ML-r²SCAN gives RbBiMo₂O₈ (rubidium bismuth double molybdate) (I4̄, No. 82) a Debye temperature of the mean phonon frequency of 643 K.